{"compound": "melt-quenched amorphous Ge21Te79", "method": "ML-r²SCAN+D3", "remark": "a learned potential made the glass", "energy of formation [eV/atom]": 0.08}